Estimated by a model fitted to DFT

ML-estimated HSE06 hybrid DFT run on α-Al₂O₃, substitutional Li on the Al site paired with an interstitial H atom (Li_Al–Hᵢ) finished: pairing energy ((Li_Al-Hᵢ)[+2] formed from Li_Al[+1] + Hᵢ[+1], > 0 is attractive) = 0.62 eV
estimated HSE06 hybrid DFT run on monoclinic Ga₂O₃, substitutional Si on the Ga site paired with an interstitial Cl atom (Si_Ga–Clᵢ) finished: pairing energy ((Si_Ga-Clᵢ)[+2] formed from Si_Ga[+1] + Clᵢ[+1], > 0 is attractive) = -0.39 eV
ML-HSE06 hybrid DFT run on ferroelectric orthorhombic HfO₂, substitutional In on the Hf site paired with substitutional P on the O site (InHf–PO) finished: pairing energy ((In_Hf-P_O)[+4] formed from In_Hf[−1] + P_O[+5], > 0 is attractive) = 1.67 eV
ML-HSE06 hybrid DFT run on zincblende InP (No. 216), substitutional Cl on the P site paired with a P antisite on the In site (ClP–PIn) finished: pairing energy (Fermi energy at the conduction band edge, > 0 is attractive) = 1.53 eV
ML-HSE06 hybrid DFT run on wurtzite AlN (P63mc), As on Al's site next to Li on Al's site finished: pairing energy ((As_Al-Li_Al)[0] formed from As_Al[+2] + Li_Al[−2], > 0 is attractive) = 2.36 eV
surrogate HSE06 hybrid DFT run on bixbyite Y₂O₃, substitutional Sc on the Y site paired with substitutional Zn on the Y site (ScY–ZnY) finished: pairing energy (Fermi energy at mid-gap, > 0 is attractive) = 0.17 eV
ML-HSE06 hybrid DFT run on hexagonal La₂O₃, substitutional Zn on the La site paired with an O self-interstitial (Zn_La–Oᵢ) finished: pairing energy ((Zn_La-Oᵢ)[−3] formed from Zn_La[−1] + Oᵢ[−2], > 0 is attractive) = 0.31 eV
surrogate HSE06 hybrid DFT run on 4H-SiC (P63mc), B on C's site next to interstitial N finished: pairing energy (Fermi energy at the conduction band edge, > 0 is attractive) = -0.34 eV
estimated HSE06 hybrid DFT run on wurtzite GaN, substitutional Si on the Ga site paired with an interstitial Fe atom (Si_Ga–Feᵢ) finished: pairing energy ((Si_Ga-Feᵢ)[+2] formed from Si_Ga[+1] + Feᵢ[+1], > 0 is attractive) = -0.5 eV
surrogate HSE06 hybrid DFT run on zincite (ZnO), substitutional F on the O site paired with substitutional Zr on the Zn site (FO–ZrZn) finished: pairing energy ((F_O-Zr_Zn)[+3] formed from F_O[+1] + Zr_Zn[+2], > 0 is attractive) = -1.17 eV
ML-HSE06 hybrid DFT run on ceria (CeO₂) (No. 225), O monovacancy paired with an O monovacancy (VO–VO) finished: pairing energy ((V_O-V_O)[+4] formed from V_O[+2] + V_O[+2], > 0 is attractive) = -0.55 eV
ML-HSE06 hybrid DFT run on wurtzite BeO (P63mc), Ca on Be's site next to Cd on Be's site finished: pairing energy (Fermi energy at the valence band edge, > 0 is attractive) = -0.16 eV